Estimates for ideal, clean interfaces

formula; functional; remark; work of separation W_sep [J/m2]
La₂O₂Se (0001)/MgCN₂ (01-12) interface; ML-r²SCAN+rVV10; -; 0.7
Pd₇Se₄ (010)/YbHg (110) interface; ML-r²SCAN+rVV10; -; 2.8
Ta₂N (11-2-1)/LaGaO₃ (110) interface; ML-r²SCAN+rVV10; this method failed a lab check: work of separation; 2.2
LaH₂ (110)/HgIn (10-14) interface; ML-r²SCAN+rVV10; -; 1.5
hexagonal C (0001)/SrCaSn (001) interface; ML-r²SCAN+rVV10; this method failed a lab check: work of separation; 0.6
Nb₃B₄ (001)/Ta₂O₅ (100) interface; ML-r²SCAN+rVV10; this method failed a lab check: work of separation; 2.4
Ti₂N (110)/CaCrO₄ (100) interface; ML-r²SCAN+rVV10; this method failed a lab check: work of separation; 4.3
Tb (10-10)/VB (010) interface; ML-r²SCAN+rVV10; -; 3.9